Machine-learning estimates, not calculations

- Er(101̄1) (P6₃/mmc)/Na₂HgO₂(001) (I4/mmm): surrogate r2SCAN+rVV10 (remark: this method failed a lab check: work of separation) work of separation (WoS) 2.9 J/m^2